A fitted model's guesses for known or invented materials (not simulated directly)

Within ML-HSE06, lanthanum substituting for mercury (La_{Hg}) in Hg2Ge2AsP3 [C2, no. 5] (remark: further charges may be stable) is found to have an E_c − ε(1+/0) of 0.01 eV.